All results below come from a machine-learned surrogate that estimates what the named method would give; none is a calculation or measurement. Some random noise has been added.

Estimated HSE06 puts the binding energy (drop in energy from two distant neutral defects to one neutral pair) for zinc-blende GaP in which a vacancy on the Ga sublattice has captured the Cu_i defect at 4.2 eV.
The binding energy (neutral pair relative to its separate neutral parts, positive if bound) that estimated HSE06 assigns to P substituting for F and an extra Na atom between lattice sites side by side in CaF2 (Fm-3m) is 4.3 eV.
The estimated HSE06 prediction for the binding energy (neutral pair relative to its separate neutral parts, positive if bound) of Cu at an interstitial site in the first coordination shell of H substituting for O in SiO2 (P3221) is 2.7 eV.
Estimated HSE06 | the nearest-neighbour configuration of a vacancy on the Sc sublattice and Sr occupying one Sc site in Sc2O3 | binding energy (drop in energy from two distant neutral defects to one neutral pair) | about -1.2 eV
The defect-defect binding energy for polar orthorhombic HfO2 with one H atom in an interstitial position sitting right next to Mn substituting for Hf (remark: all defects neutral), according to estimated HSE06, is 5.34 eV.
We consider interstitial Ru with substitutional Zr on the B site as its nearest neighbour in BN (P63/mmc), for which the estimated HSE06 pair dissociation energy (energy needed to split the neutral pair into isolated neutral defects) is 1.7 eV.
Using estimated HSE06, we find that the defect binding energy (pair and separate parts all uncharged, positive means bound) for substitutional N on the Te site and a single Te vacancy on neighbouring sites in CdTe is about 1.6 eV.
The estimated HSE06 data give the pair binding energy (neutral charge states, negative if unbound) for Br occupying one O site and a single Bi atom replacing O on neighbouring sites in monoclinic HfO2 as about 2.8 eV.
Estimated HSE06 | As substituting for S and the Cr adatom side by side in monolayer MoS2 | defect binding energy (pair and separate parts all uncharged, positive means bound) | 1.8 eV
In the case of the Si-on-Ga substitution and the Ta_i defect side by side in zinc-blende GaP (remark: all defects neutral), the defect-pair binding energy from estimated HSE06 is 0.4 eV.
